Surrogate-model predictions

GaP (space group F-43m), vacancy-mediated Mn_Ga (V_Ga partner) in the +1 charge state, zinc-blende
functional: ML-r2SCAN
energy barrier for diffusion (excluding formation): 2.25 eV

SiC (space group F-43m), +5 state of the interstitial Ta atom, 3C
functional: ML-estimated r2SCAN
diffusion barrier: 3.3 eV

AlN (space group P63mc), Ga migration by the vacancy mechanism, wurtzite, on N's site, paired with a vacancy of N, charge +3
functional: estimated HSE06
activation energy for migration: 3.72 eV

SrTiO3 (space group I4/mcm), migration of interstitial N, tetragonal, charge -3
functional: estimated r2SCAN
migration barrier: 1.63 eV

rhombohedral LiTaO3, mobile interstitial H, q = -1
functional: ML-predicted r2SCAN
migration enthalpy: 0.76 eV

α-Al2O3, W_Al with a neighbouring V_Al in the -2 charge state
functional: surrogate r2SCAN
migration enthalpy: 2.91 eV

Cu2O (space group Pn-3m), interstitial phosphorus diffusion, cuprite, charge +5
functional: ML-predicted HSE06
migration barrier: 1.67 eV

rhombohedral YOF, Mn on the Y site paired with a Y vacancy, q = -2
functional: ML-r2SCAN
migration barrier: 3.24 eV

TiO2 (space group P42/mnm), calcium migration by the vacancy mechanism, rutile, on Ti's site, paired with a vacancy of Ti, charge -6
functional: ML-HSE06
migration barrier: 1.96 eV

Ge, interstitial Au atom [-1], diamond-cubic
functional: estimated r2SCAN
migration barrier: 0.55 eV

BeO (space group P63mc), Ti migration by the vacancy mechanism, wurtzite, on Be's site, paired with a vacancy of Be, charge 0
functional: ML-predicted r2SCAN
kinetic barrier to long-range diffusion: 2.28 eV

CaF2, interstitial Hf atom in charge state +4, fluorite-type
functional: ML-HSE06
migration energy: 3.02 eV

HfZrO4, interstitial N [+1], ordered ferroelectric
functional: estimated HSE06
long-range migration barrier: 1.48 eV

GaN (space group P63mc), interstitial Mo diffusion, wurtzite, charge +1
functional: estimated HSE06
activation energy for migration: 1.58 eV

zinc-blende GaSb, Sc atom at an interstitial site in charge state +3
functional: ML-estimated r2SCAN
migration barrier: 1.24 eV

CoSi2 (space group Fm-3m), I substituting Si and migrating via a Si vacancy, fluorite-type
functional: estimated r2SCAN
long-range migration barrier: 2.06 eV